These calculated values have been blurred a little, so none is exact

SnO (P4/nmm), interstitial vanadium diffusion, tetragonal, q = +3 by approximate DFT (r2SCAN) (remark: The search reached its limit of time before it had tried every likely hop, so a lower path is likelier than usual; r2SCAN's barrier changed by +0.93 eV from the smaller supercell to the larger, so it may not be converged in the cell's size; The lowest form's or the saddle's largest moves, in the smaller cell and then in HSE06, add up to over 0.8 Å, so HSE06's value is less sure) → migration barrier in the (0 0 1) plane 2.17 eV
monoclinic HfO2 (P21/c), vacancy of Hf next to a vacancy of O by approximate hybrid DFT (HSE06) → (−2/−3) charge transition level above the VBM 4.82 eV
cubic Y$_2$O$_3$, Hf replacing Y next to the O self-interstitial (Hf$_\text{Y}$–O$_\text{i}$) by approximate hybrid DFT (HSE06) → E$_{bind}$ (energy cost of separating the pair) for (Hf$_\text{Y}$-O$_\text{i}$)[−2] formed from Hf$_\text{Y}$[0] + O$_\text{i}$[−2] 0.55 eV
ZnTe (F$\bar{4}$3m), Cl$_\text{i}$ diffusion, zinc-blende, q = -1 by approximate DFT (r2SCAN) → E$_{mig}$ for 3D diffusion 1.21 eV
2H-WSe2 (P63/mmc), O on Se's site next to Ta on W's site by approximate hybrid DFT (HSE06) → (0/−1) charge transition level above the VBM -0.06 eV
rutile GeO$_2$ (P4$_2$/mnm), Sb replacing Ge next to Sb replacing Ge (SbGe–SbGe) by approximate hybrid DFT (HSE06) → E$_{bind}$ (energy cost of separating the pair) for neutral defects -0.48 eV
TiO$_2$ (P4$_2$/mnm), Ta$_\text{i}$ diffusion, rutile, q = +5 by approximate DFT (r2SCAN) (remark: r2SCAN's barrier changed by -0.34 eV from the smaller supercell to the larger, so it may not be converged in the cell's size; In r2SCAN another form that isn't compact lies up to 0.2 eV below the one that the barrier counts from) → migration barrier in the (0 0 1) plane 1.19 eV
HfZrO4 (Pc), Si on Hf's site next to W on Hf's site, an ordered alloy by approximate hybrid DFT (HSE06) → E$_{bind}$ (energy cost of separating the pair) for (Si$_\text{Hf}$-W$_\text{Hf}$)[+3] formed from Si$_\text{Hf}$[+1] + W$_\text{Hf}$[+2] 0.05 eV
AlN (P6$_3$mc), diffusion of Al-site Si via Al vacancies, wurtzite, q = -2 by approximate DFT (r2SCAN) → migration barrier in the (0 0 1) plane 3.54 eV
wurtzite GaN (P6$_3$mc), C replacing N next to Sc replacing Ga (CN–ScGa) by approximate hybrid DFT (HSE06) → E$_{bind}$ (energy cost of separating the pair) for (C$_\text{N}$-Sc$_\text{Ga}$)[0] formed from C$_\text{N}$[0] + Sc$_\text{Ga}$[0] 0.04 eV
h-BN, O replacing N next to O replacing N (ON–ON) by approximate hybrid DFT (HSE06) → (+1/0) charge transition level above the VBM 3.04 eV
alpha-quartz SiO2 (P3221), S on O's site next to S on O's site by approximate hybrid DFT (HSE06) (remark: at or just beyond a band edge in HSE06) → (0/−1) charge transition level above the VBM 7.88 eV